Surrogate-model predictions

Calculations on Si replacing a Hf atom paired with a Li_i interstitial in polar orthorhombic HfO2 with ML-predicted HSE06 yield a pair binding energy at total charge -1 of 1.28 eV. With ML-predicted HSE06, we obtain for the nearest-neighbour pair of an interstitial Mn atom and Re on the Ga sublattice in wurtzite GaN a binding energy (positive if they attract) (Fermi level at mid-gap) of 0.36 eV. With ML-estimated HSE06, we obtain for a complex of F replacing a Si atom and S in place of one Si atom in diamond cubic Si (Fd-3m) a charge-neutral pair binding energy of 2.97 eV. Calculations on Ca in place of one In atom next to substitutional Ga on the In sublattice in bixbyite In2O3 (Ia-3) with ML-estimated HSE06 yield a binding energy (positive if they attract) (Ca_In(0) + Ga_In(0) → Ca_In–Ga_In(0)) of 0.36 eV. With estimated HSE06, we obtain for Sr on the Al sublattice paired with a vacant O site at nearest-neighbour distance in α-Al2O3 (R-3c) a binding energy (positive if they attract) (Sr_Al(-1) + v_O(0) → Sr_Al–v_O(-1)) of 1.16 eV. Calculations on W at a site normally held by Al with Nb on the Al sublattice as its nearest neighbour in wurtzite AlN with estimated HSE06 yield a binding energy (positive if they attract) (Fermi level at the valence band's top) of -2.55 eV. Calculations on Au on Si's site next to Ca on C's site in 4H-SiC (P63mc) with estimated HSE06 yield a binding energy (positive if they attract) (Fermi level at the conduction band's bottom) of -0.31 eV. With ML-estimated HSE06, we obtain for an extra Cr atom between lattice sites directly beside Br substituting for P in 3C-GaP a binding energy of the +1 complex of 0.65 eV.